# Predictions of a model fitted to DFT for known or invented materials (not first-principles results)

When amorphous Fe70W30 oxide is calculated with ML-r2SCAN+rVV10 (remark: a learned potential made the glass), the modulus of elasticity in tension is 61 GPa. We ran ML-r2SCAN+rVV10 on amorphous B51Si35Ca14 oxide (remark: a learned potential made the glass) and found that its modulus of elasticity in tension is 48.0 GPa. We ran ML-r2SCAN+rVV10 on amorphous Si13S42Se45 (remark: a learned potential made the glass) and found that its modulus of elasticity in tension is 10.6 GPa. When amorphous Sb14Al17Te59P10 is calculated with ML-r2SCAN+rVV10 (remark: a learned potential made the glass), the modulus of elasticity in tension is 23.5 GPa. We ran ML-r2SCAN+rVV10 on amorphous Nb₂O₅–B₂O₃–Bi₂O₃ (54 mol% Nb₂O₅, 39 mol% B₂O₃, 7 mol% Bi₂O₃) (remark: a learned potential made the glass) and found that its modulus of elasticity in tension is 56 GPa. When amorphous Al₂O₃–CaO–SiO₂–B₂O₃ (24 mol% Al₂O₃, 37 mol% CaO, 26 mol% SiO₂, 13 mol% B₂O₃) is calculated with ML-r2SCAN+rVV10 (remark: a learned potential made the glass), the modulus of elasticity in tension is 76 GPa. We ran ML-r2SCAN+rVV10 on amorphous ZnO–Ga₂O₃–GeO₂ (77.2 mol% ZnO, 17 mol% Ga₂O₃, 5.8 mol% GeO₂) (remark: a learned potential made the glass) and found that its modulus of elasticity in tension is 92 GPa. When amorphous Ga₂₂Si₄₆Te₆S₂₆ (at.%) is calculated with ML-r2SCAN+rVV10 (remark: a learned potential made the glass), the modulus of elasticity in tension is 69 GPa. When amorphous Ta10In34Se56 is calculated with ML-r2SCAN+rVV10 (remark: a learned potential made the glass), the modulus of elasticity in tension is 35.2 GPa. When amorphous Al₂O₃–Bi₂O₃–TiO₂ (47.9 mol% Al₂O₃, 20.2 mol% Bi₂O₃, 31.9 mol% TiO₂) is calculated with ML-r2SCAN+rVV10 (remark: a learned potential made the glass), the modulus of elasticity in tension is 107 GPa. When amorphous ZnO–In₂O₃–Ga₂O₃–SnO₂ (76.2 mol% ZnO, 11.9 mol% In₂O₃, 7.1 mol% Ga₂O₃, 4.8 mol% SnO₂) is calculated with ML-r2SCAN+rVV10 (remark: a learned potential made the glass), the modulus of elasticity in tension is 100 GPa. When amorphous Si60B20Zr20 oxynitride with 12% N is calculated with ML-r2SCAN+rVV10 (remark: a learned potential made the glass), the modulus of elasticity in tension is 74 GPa. When amorphous TiO₂–La₂O₃–Ta₂O₅ (71.8 mol% TiO₂, 14.7 mol% La₂O₃, 13.5 mol% Ta₂O₅) is calculated with ML-r2SCAN+rVV10 (remark: a learned potential made the glass), the modulus of elasticity in tension is 103 GPa. When amorphous Hf₀.₅₆Si₀.₂₇Y₀.₁₇O₁.₃₅N₀.₃₈ is calculated with ML-r2SCAN+rVV10 (remark: a learned potential made the glass), the modulus of elasticity in tension is 132 GPa. We ran ML-r2SCAN+rVV10 on amorphous Si54Y35Al11 oxide (remark: a learned potential made the glass) and found that its modulus of elasticity in tension is 89 GPa. We ran ML-r2SCAN+rVV10 on amorphous Se₈₀La₂₀ (remark: a learned potential made the glass) and found that its modulus of elasticity in tension is 24.6 GPa. We ran ML-r2SCAN+rVV10 on amorphous N₆₉Br₃₁ (at.%, density 1.629 g/cm³) (remark: a learned potential made the glass) and found that its modulus of elasticity in tension is 22.5 GPa. When amorphous Ba₀.₄₇Si₀.₄₄Al₀.₀₉O₁.₁₇N₀.₂₁ is calculated with ML-r2SCAN+rVV10 (remark: a learned potential made the glass), the modulus of elasticity in tension is 60 GPa. We ran ML-r2SCAN+rVV10 on amorphous Ge27As14Si16S43 (remark: a learned potential made the glass) and found that its modulus of elasticity in tension is 28.1 GPa. When amorphous As₅₃Te₂₈Se₁₉ (at.%) is calculated with ML-r2SCAN+rVV10 (remark: a learned potential made the glass), the modulus of elasticity in tension is 19.0 GPa. When amorphous Al66Si34 oxynitride with 40% N is calculated with ML-r2SCAN+rVV10 (remark: a learned potential made the glass), the modulus of elasticity in tension is 179 GPa. We ran ML-r2SCAN+rVV10 on amorphous ZrO₂–HfO₂–SiO₂–La₂O₃ (58 mol% ZrO₂, 19.7 mol% HfO₂, 18.7 mol% SiO₂, 3.6 mol% La₂O₃) (remark: a learned potential made the glass) and found that its modulus of elasticity in tension is 120 GPa. We ran ML-r2SCAN+rVV10 on amorphous In₁₃S₈₇ (at.%) (remark: a learned potential made the glass) and found that its modulus of elasticity in tension is 15.8 GPa. When amorphous Fe₆₈Zr₆Si₁₇B₉ (at.%) is calculated with ML-r2SCAN (remark: a learned potential made the glass; the modulus is about 15% above a fully relaxed glass's), the modulus of elasticity in tension is 155 GPa.